compound; space group; system; functional; remark; result
amorphous Al52Zr48 oxynitride with 19% N; -; -; ML-r2SCAN+rVV10; a learned potential made the glass; Young's modulus 151 GPa
MgScInS4; P-4m2; at 300 K; ML-r2SCAN+rVV10; -; isotopically pure lattice thermal conductivity 8.9 W/(m K)
ScTa₁₄Co₇Cu₂Rh₈; P2/c; -; ML-DFT (r2SCAN); -; plasma frequency 2.20 eV
SrLa₃Ir; Imma; neutral Ir monovacancy (V_Ir), Ir-rich growth conditions; ML-DFT (r2SCAN); -; defect formation energy 2.64 eV
crystalline AuPt/a-HfO₂ gate stack; -; -; ML-DFT (r2SCAN); a learned potential made the glass; unrelaxed work of separation 0.98 J/m²
Al₃Ga₃GeSb₂Te₃; P6₃; -; ML-r2SCAN and r2SCAN+rVV10; -; static permittivity 12.1
TiO₂(110) (P4₂/mnm)/cubic BaSe(100) stack; -; -; ML-r2SCAN+rVV10 with HSE06 band edges; -; valence offset (film less substrate) -2.38 eV
HgAl₂SnAs₄; I4̄; (100) slab; ML-DFT (r2SCAN); -; ionization energy 5.22 eV